Estimates for ideal, clean interfaces

When ZrTe2(0001) (P-3m1) grown on TaP(101) (I41md) is calculated with ML-r2SCAN+rVV10, the work of separation is 0.59 J m⁻². When ScAs(100) (Fm-3m) grown on Cu(111) (Fm-3m) is calculated with ML-r2SCAN+rVV10, the work of separation is 1.86 J m⁻². We ran ML-r2SCAN+rVV10 on MgTe2(100) (Pa-3) grown on Ba2HfS4(001) (I4/mmm) and found that its work of separation is 0.56 J m⁻². We ran ML-r2SCAN+rVV10 on Sn(100) (I41/amd) grown on PbF2(110) (Fm-3m) (remark: this method failed a lab check: work of separation) and found that its work of separation is 0.33 J m⁻². When Rh(100) (Fm-3m) grown on LaZn5(0001) (P6/mmm) is calculated with ML-r2SCAN+rVV10, the work of separation is 4.39 J m⁻². We ran ML-r2SCAN+rVV10 on CuAl2(211) (I4/mcm) grown on Sb2Te(0001) (P-3m1) and found that its work of separation is 0.89 J m⁻². When CoGa(110) (Pm-3m) grown on BaGeF6(11-20) (R-3m) is calculated with ML-r2SCAN+rVV10 (remark: this method failed a lab check: work of separation), the work of separation is 0.4 J m⁻². When HoS(100) (Fm-3m) grown on TaBO4(110) (I41/amd) is calculated with ML-r2SCAN+rVV10 (remark: this method failed a lab check: work of separation), the work of separation is 1.17 J m⁻². When VN(100) (Fm-3m) grown on As2Te3(100) (C2/m) is calculated with ML-r2SCAN+rVV10 (remark: this method failed a lab check: work of separation), the work of separation is 0.45 J m⁻². We ran ML-r2SCAN+rVV10 on AgGaS2(110) (I-42d) grown on SmSI(0001) (R-3m) and found that its work of separation is 0.18 J m⁻². We ran ML-r2SCAN+rVV10 on Pmmn Ag3Sn(001) on P63/mmc Ti2AlN(10-10) and found that its work of separation is 1.97 J m⁻². We ran ML-r2SCAN+rVV10 on TmTl(110) (Pm-3m) grown on Ta2C(01-11) (P-3m1) and found that its work of separation is 2.64 J m⁻². When P-6m2 NbN(10-12) on Pm-3m FeCo(110) is calculated with ML-r2SCAN+rVV10, the work of separation is 3.82 J m⁻². When LaNi2(100) (Fd-3m) grown on Sr3SiO(010) (Pnma) is calculated with ML-r2SCAN+rVV10 (remark: this method failed a lab check: work of separation), the work of separation is 1.82 J m⁻². We ran ML-r2SCAN+rVV10 on Im-3m Mo(110) on Fm-3m Rb2PtCl6(100) (remark: this method failed a lab check: work of separation) and found that its work of separation is 0.62 J m⁻². When TiN(001) in contact with Ca-terminated CaSnO3(010) (orthorhombic perovskite type) is calculated with ML-r2SCAN+rVV10 (remark: this method failed a lab check: a work of adhesion's change between two substrates), the work of separation is 1.39 J m⁻². We ran ML-r2SCAN+rVV10 on Mo3Al2C(100) (P4132) grown on Li(110) (Im-3m) and found that its work of separation is 2.42 J m⁻². We ran ML-r2SCAN+rVV10 on PdSe(100) (P42/mbc) grown on TlErS2(0001) (R-3m) and found that its work of separation is 0.44 J m⁻². When La(111) in contact with MgSiN2(100) (β-NaFeO2 type) is calculated with ML-r2SCAN+rVV10 (remark: this method failed its lab check), the work of separation is 2.25 J m⁻². We ran ML-r2SCAN+rVV10 on Sb(0001) in contact with WSi2(101) (molybdenum disilicide type) (remark: this method has passed no lab check, and failed one on pairs that react) and found that its work of separation is 1.19 J m⁻². We ran ML-r2SCAN+rVV10 on Zr2Ni(110) (I4/mcm) grown on LaZn(110) (Pm-3m) and found that its work of separation is 2.46 J m⁻². We ran ML-r2SCAN+rVV10 on V(110) (Im-3m) grown on Rb2PtS2(013) (Immm) (remark: this method failed a lab check: work of separation) and found that its work of separation is 2.04 J m⁻². When TmIn3(111) (Pm-3m) grown on Ti3AlN(110) (Pm-3m) is calculated with ML-r2SCAN+rVV10, the work of separation is 3.08 J m⁻². We ran ML-r2SCAN+rVV10 on ScPt3(100) (Pm-3m) grown on CoSi(100) (P213) and found that its work of separation is 3.78 J m⁻².